Estimates for ideal, clean interfaces

{"compound": "Ta(110)–CuAl2-type Ta₂B(101) interface", "method": "ML-estimated r2SCAN+rVV10", "remark": "this method has passed no lab check, and failed one on pairs that react", "work of separation [J/m^2]": 4.79}
{"compound": "hexagonal Pt₂Si₃(101̄0)/rhombohedral LiRhO₂(101̄4) stack", "method": "ML-estimated r2SCAN+rVV10", "remark": "this method failed a lab check: work of separation", "work of separation [J/m^2]": 2.15}
{"compound": "cubic VN(100)/cubic PbS(110) stack", "method": "ML-estimated r2SCAN+rVV10", "remark": "this method failed a lab check: work of separation", "work of separation [J/m^2]": 0.88}
{"compound": "hexagonal Zr(101̄0)/cubic ScB₁₂(100) stack", "method": "ML-estimated r2SCAN+rVV10", "work of separation [J/m^2]": 5.25}
{"compound": "P63/mmc Ti2GaN(0001) on P-6m2 MoC(10-10)", "method": "ML-estimated r2SCAN+rVV10", "work of separation [J/m^2]": 6.72}
{"compound": "Pbam Pb3O4(100) on Pnma Ca3AsN(100)", "method": "ML-estimated r2SCAN+rVV10", "work of separation [J/m^2]": 1.53}
{"compound": "P6/mmm NbB2(0001) on R-3 ScCl3(0001)", "method": "ML-estimated r2SCAN+rVV10", "remark": "this method failed a lab check: work of separation", "work of separation [J/m^2]": 0.47}
{"compound": "Mo(110)–fluorite-type ThO₂(110) interface", "method": "ML-estimated r2SCAN+rVV10", "remark": "this method failed a lab check: a work of adhesion's change between two substrates", "work of separation [J/m^2]": 1.36}
{"compound": "trigonal Ag₂F(011̄1)/tetragonal WSi₂(001) stack", "method": "ML-estimated r2SCAN+rVV10", "work of separation [J/m^2]": 1.92}
{"compound": "cubic CoGa(110)/tetragonal BaTiO₃(210) stack", "method": "ML-estimated r2SCAN+rVV10", "remark": "this method failed a lab check: work of separation", "work of separation [J/m^2]": 1.33}
{"compound": "cubic Nb₃Al₂C(100)/tetragonal BaTe₂(112) stack", "method": "ML-estimated r2SCAN+rVV10", "remark": "this method failed a lab check: work of separation", "work of separation [J/m^2]": 1.84}
{"compound": "hexagonal Hf₂S(101̄2)/monoclinic HgCdO₂(100) stack", "method": "ML-estimated r2SCAN+rVV10", "remark": "this method failed a lab check: work of separation", "work of separation [J/m^2]": 4.33}